Machine-learning estimates, not calculations

[ML-predicted HSE06] zircon-type HfSiO4, K–La complex (K_Hf–La_Hf) (remark: shallow levels aren't counted): transition level above valence band (+2/+1) = 0.12 eV
[ML-predicted HSE06] HfZrO4 (Pc), Ga on Zr's site next to Ti on Zr's site, an ordered alloy: binding energy (positive if they attract) (Fermi level at mid-gap) = 0.19 eV
[surrogate HSE06] wurtzite AlN (P63mc), As on N's site next to interstitial Mn: binding energy (positive if they attract) (Fermi level at mid-gap) = 0.54 eV
[ML-predicted HSE06] baddeleyite (ZrO2), Sn–O complex (Sn_Zr–O_i): binding energy (positive if they attract) (Sn_Zr(0) + O_i(0) → Sn_Zr–O_i(0)) = -0.01 eV
[ML-predicted HSE06] β-Si3N4 (P6_3/m), B–Na complex (B_Si–Na_i): binding energy (positive if they attract) (Fermi level at mid-gap) = 1.05 eV
[ML-estimated HSE06] beta-Ga2O3 (C2/m), Lu–Cr complex (Lu_Ga–Cr_i): binding energy (positive if they attract) (Lu_Ga(0) + Cr_i(+2) → Lu_Ga–Cr_i(+2)) = 0.06 eV
[ML-estimated HSE06] Si, Au–Pd complex (Au_Si–Pd_Si): binding energy (positive if they attract) (Au_Si(-1) + Pd_Si(-1) → Au_Si–Pd_Si(-2)) = 1.37 eV
[ML-predicted HSE06] ZnO, F–Cl complex (F_O–Cl_i): binding energy (positive if they attract) (between neutral defects) = -0.47 eV
[ML-predicted HSE06] monoclinic HfO2 (P21/c), Sn on Hf's site next to interstitial Be: binding energy (positive if they attract) (Sn_Hf(0) + Be_i(0) → Sn_Hf–Be_i(0)) = 1.25 eV
[estimated HSE06] 4H-SiC, Cd–Ge complex (Cd_Si–Ge_Si) (remark: shallow levels aren't counted): transition level above valence band (-1/-2) = 1.32 eV
[ML-predicted r2SCAN] tetragonal TiSrO3, interstitial Se (Se_i) diffusion, q=+6: migration barrier = 2.51 eV
[ML-predicted HSE06] sinoite (Si2N2O), Te–C complex (Te_O–C_i) (remark: shallow levels aren't counted): transition level above valence band (+1/0) = 2.3 eV
[ML-estimated HSE06] GaN, La–Cu complex (La_Ga–Cu_i) (remark: shallow levels aren't counted): transition level above valence band (+1/-1) = 3.09 eV
[estimated HSE06] hexagonal La2O3, N–Li complex (N_O–Li_i): binding energy (positive if they attract) (N_O(+2) + Li_i(+1) → N_O–Li_i(+3)) = -0.22 eV
[ML-HSE06] InP, interstitial N (N_i) diffusion, q=+2: migration barrier = 1.62 eV
[estimated HSE06] MgO, Al–Y complex (Al_Mg–Y_Mg): binding energy (positive if they attract) (Al_Mg(+1) + Y_Mg(+1) → Al_Mg–Y_Mg(+2)) = -0.38 eV